Q: What does ML-DFT-r2SCAN give for Re3Ta5 (P4/mmm, #123)?
A: The θCW is 98 K.

Task: estimate the ML-r²SCAN+rVV10 result for Ba2Mg2O5RuSn6 (I4mm, #107).
Answer: D(EF) 0.213 per eV per atom

Q: What does ML-r²SCAN+rVV10 give for Li4Zn2P2S (P-3m1)?
A: The Pugh ratio (K/G) is 1.31.

Task: estimate the ML-r²SCAN+rVV10 result for TiH2Se2 (C2/m).
Answer: imaginary permittivity ε″ at 633 nm 4.9